Estimates for ideal, clean interfaces

Compound & Functional & Remark & W$_{sep}$ [J/m²] \\
\hline
TaO$_2$(110)/BaWO$_4$(101) stack & ML-r²SCAN+rVV10 & this method failed a lab check: work of separation & 1.11 \\
WN(0001)/TaIr$_3$(111) stack & ML-r²SCAN+rVV10 & - & 7.44 \\
Sc(0001) on Al-ended Ta2AlC(0001) (211 MAX structure) & ML-r²SCAN+rVV10 & this method has passed no lab check, and failed one on pairs that react & 3.11 \\
Ni$_3$Si(110)/K$_2$Te(110) stack & ML-r²SCAN+rVV10 & this method failed a lab check: work of separation & 1.17 \\
Fm-3m Cu(111) on P63/mmc SrCuAs(10-12) & ML-r²SCAN+rVV10 & this method failed a lab check: work of separation & 1.78 \\
LaRh$_2$(110)/LuIr$_2$(110) stack & ML-r²SCAN+rVV10 & - & 4.68 \\
VIr$_3$(110)/TiRe(111) stack & ML-r²SCAN+rVV10 & - & 6.47 \\
Sc$_5$Si$_3$(0001)/BaF$_2$(111) stack & ML-r²SCAN+rVV10 & this method failed a lab check: work of separation & 1.29 \\
Ni$_2$In$_3$(0001)/BaZnOS(001) stack & ML-r²SCAN+rVV10 & this method failed a lab check: work of separation & 0.64 \\
P-3m1 HfTe2(0001) on Pnma BaSi2O5(100) & ML-r²SCAN+rVV10 & this method failed a lab check: work of separation & 0.24 \\
HfH$_2$(101)/Ge(100) stack & ML-r²SCAN+rVV10 & this method failed a lab check: work of separation & 2.02 \\
Fm-3m K2O(111) on P63mc CdSe(11-20) & ML-r²SCAN+rVV10 & - & 0.26 \\
Mo(100)/Dy$_2$O$_2$Te(101) stack & ML-r²SCAN+rVV10 & this method failed a lab check: work of separation & 1.9 \\
Sb$_2$Te(0001)/Cu$_3$Ge(100) stack & ML-r²SCAN+rVV10 & - & 1.02 \\
Pd$_7$Se$_2$(001)/NiSb(10-11) stack & ML-r²SCAN+rVV10 & - & 2.52 \\
IrO$_2$(110)/MoC(10-10) stack & ML-r²SCAN+rVV10 & - & 2.66 \\